Properties predicted by machine learning (not first-principles results)

According to ML-r2SCAN+rVV10 with HSE06 band edges, the fluorite-type CeO2 (111)–Hf (0001) interface has a Schottky barrier height for electrons of 0.6 eV. According to ML-r2SCAN+rVV10 with HSE06 band edges, RuAl(110) on BaO-ended BaTiO3(001) (cubic perovskite structure) has a Schottky barrier height for electrons of 1.1 eV.